Task: estimate the ML-r²SCAN result for ThTa$_4$Zn$_5$ [P4/mmm, tetragonal].
Answer: resistivity × MFP, worst axis 58 ×10⁻¹⁶ Ω m²

Q: What does ML-r²SCAN+U give for CaBi2O4 [Fd-3m]?
A: The highest lattice vibrational frequency is 538 cm⁻¹.

Q: What does ML-r²SCAN+U give for Tc2SnO6 [P-31m] (at 300 K)?
A: The median heat-carrier lifetime is 23.6 ps.

Q: What does ML-r²SCAN give for NaTi$_2$Se$_3$ [P6$_3$/mmc, hexagonal]?
A: The resistivity–mean free path product (ρλ) is 64.6 ×10⁻¹⁶ Ω m².

Task: estimate the ML-r²SCAN result for La$_2$ScTlO$_6$ [P2$_1$/c, monoclinic] (at 300 K).
Answer: 90% quantile of the κ$_L$-weighted phonon frequency distribution 185 cm⁻¹

Q: What does ML-r²SCAN+U shifted to the HSE06 gap give for La$_2$SnTiO$_6$ [P$\bar{1}$, triclinic]?
A: The birefringence at 589 nm is 0.123.

Task: estimate the ML-r²SCAN shifted to the HSE06 gap result for K2TlRh3F12 [R-3m].
Answer: n$_{⊥c}$ (λ = 589 nm) 1.81

Task: estimate the ML-r²SCAN+U result for LiTcO$_2$ [Pmmn, orthorhombic].
Answer: Debye temp. 597 K